Please note that all values here are machine-learned estimates of the indicated method's results, not actual calculations or measurements. Some random noise has been added.

Next is Cr(110) on Co2Si-structured Ni2Si(100) with 0.39 ML of sulfur between them (remark: not checked against measurements), where ML-predicted DFT-r2SCAN puts the relaxed work of adhesion at 1.00 J/m2.
The ML-predicted DFT-HSE06 data give the binding energy (positive if they attract) (between neutral defects) for an Al–B defect pair (Al_i–B_Al) in θ-Al2O3 (C2/m, #12) as about 1.8 eV.
The entry for an overlayer of Ta(110) on ZrO2-ended cubic perovskite-structured BaZrO3(001) with oxygen at 0.44 monolayer coverage at the buried interface (remark: this method failed a lab check: a work of adhesion's change between two substrates) records the ML-predicted r2SCAN+rVV10 interfacial work of separation (both surfaces relaxed, impurity retained by the one that binds it more strongly) as 0.8 J/m2.
Estimated segregation energy per atom (most stable interface position minus a position inside the semiconductor) for the Ta_i defect placed at the Nb3Ge (A15)-on-Si(111) interface (remark: an idealized interface) (ML-predicted DFT-r2SCAN): -3.2 eV.
As for Sc(0001) on CrB-structured VB(101) with sulfur at an areal density of 10.4 nm^-2 where the two meet (remark: this method has passed no lab check, and failed one on pairs that react), the relaxed adhesion energy (work per area to split the interface, minimized over which surface keeps the impurity) with ML-predicted r2SCAN+rVV10 comes out at about 1.82 J/m2.
The ML-predicted DFT-HSE06 functional places the complex binding energy for neutral defects (energy released on pairing) for the Mn_Mg–Zn_i pair in B1 MgO at 2.75 eV.
The ML-predicted DFT-r2SCAN data give the interface segregation energy for the Au_i defect at the interface that Si(001) forms with YNi (remark: an idealized interface) as -3.25 eV.
If ML-predicted DFT-HSE06 is used for the vacancy-centred MgV cluster in diamond-cubic Ge (Fd-3m) after capturing the titanium interstitial (remark: all defects neutral), the resulting binding energy of the added interstitial is 2.50 eV.
This section concerns an interface between In and Ge(001) containing an extra sodium atom between lattice sites (remark: an idealized interface), whose segregation energy in ML-predicted DFT-r2SCAN is -1.08 eV.
For reference, the ML-predicted DFT-r2SCAN segregation energy (energy change on moving the dopant from inside the semiconductor to its most stable interface site) for interstitial lithium at the interface between a-HfTiO4 and Si(001) (remark: an idealized interface; a learned potential made the glass) is -1.8 eV.
Within ML-predicted DFT-HSE06, the pair binding strength (energy by which the neutral pair lies below its separate neutral constituents) for oxygen occupying one Se site and chromium on the Mo sublattice side by side in MoSe2 monolayer comes to -0.1 eV.
This section concerns a Ta–As defect pair (Ta_i–As_Si) in zinc blende Si0.5Ge0.5 (an ordered alloy), whose binding energy (positive if they attract) (between neutral defects) in ML-predicted DFT-HSE06 is 0.0 eV.
